Estimates, from a fitted model

Each compound, then its ML-estimated Debye temperature [K]
MnCoIn3, 253
Nd0.48Ho0.52, 167
Ca3Ge2, 311
Ta2Pd3Ge5 [Ibam, No. 72], 285
OsC2, 605
Al0.8In0.2P [F-43m, No. 216], 452
bismuth monoxide (BiO), 191
GdFeSi3, 435
La2CoSe8, 232
Ni4Sb11.3Sn0.7, 257
CdAg2SiO4, 233
PrGe6Pd, 267
Pb0.2Sn0.88Se0.12Te0.8, 181
KLu(SO4)2, 332
GdPd2, 233
CsHI2O6, 195
Sc2Pt3, 267
Rb10Ti3NiF24, 265
Sr2MnCu3Ru4O15, 443
SmCoGe, 314
V0.96P0.04InTe2O8, 305
Mg3Bi1.98Te0.02 [P-3m1, No. 164], 172
CaFe4P12, 685
GdCo3B5, 592